{"formula": "PtS", "sg": "P42/m", "case": "H_i, optimal growth conditions for forming the defect", "xc": "ML-r²SCAN with HSE06 band edges", "remark": "further charges may be stable", "midgap formation energy [eV]": 0.69}
{"formula": "BaGeSiS4", "sg": "P21/m", "case": "interstitial H", "xc": "an ML model of the study of a defect (r²SCAN, against HSE06's band edges)", "remark": "further charges may be stable", "E_f(defect) at E_F = (E_V + E_C)/2 for the most favorable chemical potentials [eV]": 1.52}
{"formula": "BiAgS", "sg": "Pnma", "case": "H_i", "xc": "an ML model of the study of a defect (r²SCAN, against HSE06's band edges)", "remark": "further charges may be stable", "E_f(defect) at E_F = (E_V + E_C)/2 for the most favorable chemical potentials [eV]": 1.18}
{"formula": "Al2Ag2TeS3", "sg": "C2", "case": "N_Te, optimal growth conditions for forming the defect", "xc": "ML-r²SCAN with HSE06 band edges", "remark": "further charges may be stable", "midgap formation energy [eV]": 2.36}
{"formula": "Ca3AsCl3", "sg": "Pm-3m", "case": "Se_Cl, optimal growth conditions for forming the defect", "xc": "ML-r²SCAN+rVV10 with HSE06 band edges", "remark": "further charges may be stable", "midgap formation energy [eV]": 0.48}
{"formula": "In7GaP8", "sg": "F-43m", "case": "interstitial C", "xc": "an ML model of the study of a defect (r²SCAN+rVV10, against HSE06's band edges)", "remark": "further charges may be stable", "E_f(defect) at E_F = (E_V + E_C)/2 for the most favorable chemical potentials [eV]": 4.45}
{"formula": "LiAg2GaAl2O6", "sg": "R-3m", "case": "Cu on Al's site", "xc": "an ML model of the study of a defect (r²SCAN, against HSE06's band edges, with one trapped carrier's self-interaction removed)", "remark": "further charges may be stable", "E_f(defect) at E_F = (E_V + E_C)/2 for the most favorable chemical potentials [eV]": 0.95}
{"formula": "SnSe2", "sg": "C2/m", "case": "Cl_Se, optimal growth conditions for forming the defect", "xc": "ML-r²SCAN+rVV10 with HSE06 band edges", "remark": "further charges may be stable", "midgap formation energy [eV]": -0.12}
{"formula": "NbVCu6Se8", "sg": "F-43m", "case": "Vac_Cu, optimal growth conditions for forming the defect", "xc": "ML-r²SCAN with HSE06 band edges", "remark": "further charges may be stable", "midgap formation energy [eV]": 0.21}
{"formula": "Ti3GeSe8", "sg": "C222", "case": "I_Se, optimal growth conditions for forming the defect", "xc": "ML-r²SCAN with HSE06 band edges", "remark": "further charges may be stable", "midgap formation energy [eV]": 1.17}
{"formula": "TaAg3S4", "sg": "P-43m", "case": "H_i, optimal growth conditions for forming the defect", "xc": "ML-r²SCAN+rVV10 with HSE06 band edges", "remark": "further charges may be stable", "midgap formation energy [eV]": 2.30}
{"formula": "Al3Ca3SbSi2O14", "sg": "P321", "case": "Ni_i", "xc": "an ML model of the study of a defect (r²SCAN, against HSE06's band edges)", "remark": "further charges may be stable", "E_f(defect) at E_F = (E_V + E_C)/2 for the most favorable chemical potentials [eV]": 2.25}